* orthorhombic Rb₂BaHgSb₂ (Pmc2₁): ML-r²SCAN+rVV10 shifted to the HSE06 gap birefringence value (Δn) at λ = 589 nm 0.58
* orthorhombic CaAg₂ZrS₄ (I222): ML-r²SCAN+rVV10 shifted to the HSE06 gap birefringence value (Δn) at λ = 589 nm 0.25
* orthorhombic EuAl₂Te₄ (Cccm): ML-r²SCAN shifted to the HSE06 gap birefringence value (Δn) at λ = 589 nm 0.156
* tetragonal RbNa₂Be₂F₇ (I4/mmm): ML-r²SCAN shifted to the HSE06 gap birefringence value (Δn) at λ = 589 nm 0.0019
* rhombohedral NaAgPb₂F₆ (R3̄): ML-r²SCAN shifted to the HSE06 gap + spin-orbit coupling birefringence value (Δn) at λ = 589 nm 0.033
* rhombohedral LiSbTeS (R3m): ML-r²SCAN shifted to the HSE06 gap + spin-orbit coupling birefringence value (Δn) at λ = 589 nm 1.02
* Na3Al2CrO6 (C2/m): ML-r²SCAN+U shifted to the HSE06 gap birefringence value (Δn) at λ = 589 nm 0.071
* Cs3BiH4 (Pmmn): ML-r²SCAN shifted to the HSE06 gap birefringence value (Δn) at λ = 589 nm 0.29